Surrogate-model predictions.

ML-DFT-r2SCAN predicts that BaLa$_{2}$S$_{4}$ [Pnma, #62] has an electron polaron effective mass of 0.95 m₀.
ML-r2SCAN+rVV10 predicts that TaReO6 [P21/m] has a net magnetic moment μ of 0.000 Bohr magnetons per atom.
ML-r2SCAN shifted to the HSE06 gap gives Mg$_{12}$CdZn$_{23}$O$_{36}$ [Cm, #8] a long-wavelength Δn of 0.0045.
ML-DFT-r2SCAN predicts that In2WB6 [P6/mmm] has a volumetric mass density of 8.12 g/cm^3.